Rough figures, taken from calculations and perturbed at random

approximate DFT-HSE06 run on 4H-silicon carbide, native carbon interstitial next to hydrogen at an interstitial site (Cᵢ–Hᵢ) finished: donor level (0/+1) above Ev = 1.11 eV
approximate DFT-HSE06 run on monoclinic hafnia, tungsten substitutional on hafnium next to hydrogen at an interstitial site (W_Hf–Hᵢ) (remark: some electrons of W_Hf–H_i(-2) may be the host's own) finished: double acceptor level (−2/−1) above Ev = 5.85 eV
approximate DFT-HSE06 run on β-gallium(III) oxide in C2/m, monoclinic, lithium substitutional on gallium next to a lithium substitutional on gallium (LiGa–LiGa) (remark: the host may rearrange around Li_Ga–Li_Ga(+2); the host may rearrange around Li_Ga–Li_Ga(+1)) finished: double donor level (+1/+2) above Ev = 1.25 eV
approximate DFT-HSE06 run on α-aluminum oxide, silicon substitutional on aluminum next to the oxygen vacancy (SiAl–VO) (remark: Si_Al–v_O can rearrange into a lower defect) finished: double acceptor level (−2/−1) above Ev = 7.07 eV
approximate DFT-HSE06 run on BN (boron nitride) in F4̄3m, cubic, silicon substitutional on boron next to the boron vacancy (SiB–VB) finished: donor level (0/+1) above Ev = 1.24 eV
approximate DFT-HSE06 run on tungstenite (tungsten disulfide) in P6₃/mmc, hexagonal, chlorine substitutional on sulfur next to the sulfur vacancy (ClS–VS) finished: donor level (0/+1) above Ev = 1.03 eV
approximate DFT-HSE06 run on zircon-type hafnium silicate, boron substitutional on silicon next to an yttrium substitutional on hafnium (BSi–YHf) finished: double acceptor level (−2/−1) above Ev = 1.7 eV
approximate DFT-HSE06 run on cubic Sc2O3 in Ia-3, N on O's site next to Si on Sc's site finished: transition level (+4/+5) above Ev = -0.1 eV
approximate DFT-HSE06 run on monoclinic ZrO2 in P21/c, Ge on Zr's site next to Sc on Zr's site finished: acceptor level (−1/0) above Ev = 1.1 eV
approximate DFT-HSE06 run on ordered Hf₀.₅Zr₀.₅O₂ in Pc, monoclinic, carbon substitutional on oxygen next to a carbon substitutional on oxygen (CO–CO), compositionally ordered alloy (remark: a level of C_O–C_O may be missing) finished: transition level (−2/0) above Ev = 4.04 eV
approximate DFT-HSE06 run on alpha-gallium nitride, carbon substitutional on nitrogen next to a cadmium substitutional on gallium (CN–CdGa) (remark: C_N–Cd_Ga(+4) may not be converged) finished: transition level (+2/+4) above Ev = 0.84 eV
approximate DFT-HSE06 run on diamond cubic silicon, substitutional bismuth atom next to a substitutional carbon atom (BiSi–CSi) finished: acceptor level (−1/0) above Ev = 1 eV